1. InAs channel with an a-Hf$_{0.6}$B$_{0.4}$O$_{1.8}$ dielectric: ML-r²SCAN with hybrid band edges (remark: a learned potential made the glass; this method failed a lab check) electron barrier height 3.91 eV
2. 4H-SiC channel with an a-Sr$_{0.8}$B$_{0.2}$O$_{1.1}$ dielectric: ML-r²SCAN with hybrid band edges (remark: a learned potential made the glass; this method failed a lab check) electron barrier height -0.34 eV
3. Ga$_2$AsSb channel with an a-B$_{0.8}$Mg$_{0.2}$O$_{1.4}$ dielectric: ML-r²SCAN with hybrid band edges (remark: a learned potential made the glass; this method failed a lab check) electron barrier height 4.05 eV
4. GaN channel with an a-Sc$_{0.8}$Y$_{0.2}$O$_{1.5}$ dielectric: ML-r²SCAN with hybrid band edges (remark: a learned potential made the glass; this method failed a lab check) electron barrier height 1.63 eV
5. GaN channel with an a-Al$_{0.7}$Ba$_{0.3}$O$_{1.35}$ dielectric: ML-r²SCAN with hybrid band edges (remark: a learned potential made the glass; this method failed a lab check) electron barrier height 2.19 eV
6. Ge channel with an a-Ga$_{0.6}$Al$_{0.4}$O$_{1.5}$ dielectric: ML-r²SCAN with hybrid band edges (remark: a learned potential made the glass; this method failed a lab check) electron barrier height 1.02 eV
7. amorphous BaBeO2 on GaN: ML-r²SCAN with hybrid band edges (remark: a learned potential made the glass; this method failed a lab check) electron barrier height 1.47 eV
8. amorphous Ga0.6Ge0.4O1.46N0.16 on 4H-SiC: ML-r²SCAN with hybrid band edges (remark: a learned potential made the glass; this method failed a lab check) electron barrier height -0.70 eV
9. 1L MoSe$_2$ channel with an a-Ga$_{0.6}$Al$_{0.4}$O$_{1.5}$ dielectric: ML-r²SCAN with hybrid band edges (remark: a learned potential made the glass; this method failed a lab check) electron barrier height 0.34 eV
10. amorphous P0.6Mg0.4O1.9 on GaN: ML-r²SCAN with hybrid band edges (remark: a learned potential made the glass; this method failed a lab check) electron barrier height 4.14 eV
11. 4H-SiC channel with an a-Hf$_{0.9}$Sc$_{0.1}$O$_{1.42}$N$_{0.35}$ dielectric: ML-r²SCAN with hybrid band edges (remark: a learned potential made the glass; this method failed a lab check) electron barrier height 0.36 eV
12. GaSb channel with an a-B$_{0.6}$Si$_{0.4}$O$_{1.2}$N$_{0.13}$ dielectric: ML-r²SCAN with hybrid band edges (remark: a learned potential made the glass; this method failed a lab check) electron barrier height 4.08 eV
13. amorphous Si0.7Dy0.3O1.59N0.18 on GaN: ML-r²SCAN with hybrid band edges (remark: a learned potential made the glass; this method failed a lab check; 4f levels left out) electron barrier height 3.09 eV
14. 1L MoS$_2$ channel with an a-Al$_{0.7}$Nb$_{0.3}$O$_{1.8}$ dielectric: ML-r²SCAN with hybrid band edges (remark: a learned potential made the glass; this method failed a lab check) electron barrier height 1.32 eV
15. amorphous Ta0.7In0.3O2.2 on monolayer WS2: ML-r²SCAN with hybrid band edges (remark: a learned potential made the glass; this method failed a lab check) electron barrier height 0.66 eV
16. InP channel with an a-Ta$_{0.9}$Zn$_{0.1}$O$_{1.71}$N$_{0.43}$ dielectric: ML-r²SCAN with hybrid band edges (remark: a learned potential made the glass; this method failed a lab check) electron barrier height 1.53 eV
17. amorphous Si0.6Dy0.4O1.8 on 4H-SiC: ML-r²SCAN with hybrid band edges (remark: a learned potential made the glass; this method failed a lab check; 4f levels left out) electron barrier height 1.85 eV
18. InSb channel with an a-Hf$_2$P$_2$O$_9$ dielectric: ML-r²SCAN with hybrid band edges (remark: a learned potential made the glass; this method failed a lab check) electron barrier height 4.28 eV
19. amorphous Hf0.9Er0.1O1.19P0.51 on monolayer WSe2: ML-r²SCAN with hybrid band edges (remark: a learned potential made the glass; this method failed a lab check; 4f levels left out) electron barrier height 1.14 eV
20. 4H-SiC channel with an a-B$_{0.7}$Zn$_{0.3}$O$_{1.35}$ dielectric: ML-r²SCAN with hybrid band edges (remark: a learned potential made the glass; this method failed a lab check) electron barrier height 1.41 eV
21. amorphous Ti0.7Ga0.3O1.85 on GaN: ML-r²SCAN with hybrid band edges (remark: a learned potential made the glass; this method failed a lab check) electron barrier height 0.92 eV
22. 4H-SiC channel with an a-Al$_{0.7}$Ho$_{0.3}$O$_{1.5}$ dielectric: ML-r²SCAN with hybrid band edges (remark: a learned potential made the glass; this method failed a lab check; 4f levels left out) electron barrier height 0.84 eV
23. 1L WS$_2$ channel with an a-AlTaO$_4$ dielectric: ML-r²SCAN with hybrid band edges (remark: a learned potential made the glass; this method failed a lab check) electron barrier height 1.15 eV
24. GaAs channel with an a-Sm$_{0.6}$Ta$_{0.4}$O$_{1.9}$ dielectric: ML-r²SCAN with hybrid band edges (remark: a learned potential made the glass; this method failed a lab check; 4f levels left out) electron barrier height 1.81 eV
25. 1L MoSe$_2$ channel with an a-Hf$_{0.7}$Sc$_{0.3}$O$_{1.35}$N$_{0.34}$ dielectric: ML-r²SCAN with hybrid band edges (remark: a learned potential made the glass; this method failed a lab check) electron barrier height 1.84 eV
26. Ge channel with an a-Sc$_{0.9}$Al$_{0.1}$O$_{1.5}$ dielectric: ML-r²SCAN with hybrid band edges (remark: a learned potential made the glass; this method failed a lab check) electron barrier height 2.71 eV
27. amorphous Pr0.7Zr0.3O0.66N0.66 on GaN: ML-r²SCAN with hybrid band edges (remark: a learned potential made the glass; this method failed a lab check; 4f levels left out) electron barrier height 0.51 eV
28. amorphous Al0.5Si0.5N1.17 on InAlAs2: ML-r²SCAN with hybrid band edges (remark: a learned potential made the glass; this method failed a lab check) electron barrier height 1.50 eV
29. InP channel with an a-Ta$_2$O$_5$ dielectric: ML-r²SCAN with hybrid band edges (remark: a learned potential made the glass; this method failed a lab check) electron barrier height 1.84 eV
30. GaN channel with an a-Zn$_{0.7}$Zr$_{0.3}$S$_{0.79}$N$_{0.34}$ dielectric: ML-r²SCAN with hybrid band edges (remark: a learned potential made the glass; this method failed a lab check) electron barrier height 0.78 eV
31. GaAs channel with an a-Al$_{0.9}$Mg$_{0.1}$O$_{1.45}$ dielectric: ML-r²SCAN with hybrid band edges (remark: a learned potential made the glass; this method failed a lab check) electron barrier height 2.17 eV
32. 4H-SiC channel with an a-Zr$_{0.7}$Ta$_{0.3}$O$_{2.15}$ dielectric: ML-r²SCAN with hybrid band edges (remark: a learned potential made the glass; this method failed a lab check) electron barrier height 0.31 eV